A fitted model's guesses for real and hypothetical materials (not calculations)

Formula & Symmetry & Method & Predicted change in the smallest direct energy gap per unit volumetric strain [eV] \\
\hline
defect chalcopyrite MgGa2Se4 & - & ML-r2SCAN+rVV10 & -3.0 \\
P3BrCl14 & I4/m & ML-r2SCAN+rVV10 & -0.1 \\
LaYSb2Se6 & P-3 & ML-DFT (r2SCAN) & 1.8 \\
Gd5Y3O12 & I212121 & ML-DFT (r2SCAN) & -2.3 \\